Estimates for ideal, clean interfaces

When a film of orthorhombic perovskite BaTiO$_{3}$(100) on cubic GeTe(100) is calculated with ML-predicted r²SCAN+rVV10, the work of separation is 0.91 J m-2.

We ran ML-predicted r²SCAN+rVV10 on a film of Pd$_{2}$Si(0001) on trigonal GeO$_{2}$(10$\bar{1}$0) (remark: this method failed a lab check: work of separation) and found that its work of separation is 2.4 J m-2.

We ran ML-predicted r²SCAN+rVV10 on a film of AlGaAs$_{2}$(100) [zincblende (110)] on Gd$_{2}$Ti$_{2}$O$_{7}$(110) and found that its work of separation is 0.8 J m-2.

We ran ML-predicted r²SCAN+rVV10 on a film of cubic GeTe(111) on AlO$_{2}$H(100) and found that its work of separation is 0.31 J m-2.